compound	method	contact potential [eV]
I4/mmm NbGa3(001) on Imm2 Cu2SnTe3(010)	ML-r2SCAN+rVV10	-0.13